Machine-learning estimates, not calculations

{"compound": "cubic diamond (carbon)", "system": "Sn_C-Au_C complex", "method": "estimated HSE06", "pairing energy for (Au_C-Sn_C)[0] from Au_C[0] + Sn_C[0] (energy cost of separating the pair) [eV]": 2.8}
{"compound": "c-boron arsenide", "system": "Sn_B-O_As complex", "method": "estimated HSE06", "pairing energy for p-type limit, E_F = E_v (energy cost of separating the pair) [eV]": 0.48}
{"compound": "baddeleyite-type hafnia", "system": "H_i-P_O complex", "method": "ML-predicted HSE06", "pairing energy for (P_O-H_i)[+4] from P_O[+3] + H_i[+1] (energy cost of separating the pair) [eV]": -0.05}
{"compound": "4H-silicon carbide", "space_group": "P6_3mc", "system": "diffusion of C-site Na via C vacancies, singly positive", "method": "surrogate r2SCAN", "migration barrier [eV]": 4.58}